Surrogate-model predictions

Task: estimate the ML-estimated HSE06 result for Lu on Hf's site next to Te on O's site in monoclinic HfO2 (remark: shallow levels aren't counted).
Answer: thermodynamic charge transition level (-1/-3) from the valence band 5.61 eV

Q: What does ML-predicted HSE06 give for substitutional Cu on the C site adjacent to the Co_i defect in 4H-SiC?
A: The binding energy of the pair in charge state -1 is 2.12 eV.

Task: estimate the ML-HSE06 result for the C_O-Hf_Al complex in θ-Al2O3 (remark: shallow levels aren't counted).
Answer: transition level above valence band (+5/+4) 0.68 eV